| crystal | symmetry | method | spectral reflectance R(λ) at 650 nm [%] |
|---|---|---|---|
| La8P3Se4F | R-3m | ML-r2SCAN+rVV10 | 15 |
| NiBiPb | #216 | ML-r2SCAN+rVV10 | 64 |
| Hf₃Mg₄NiPd₃ | #67 | ML-r²SCAN | 60 |
| K₇RbYb₈S₁₆ | #127 | ML-r2SCAN+rVV10 | 10 |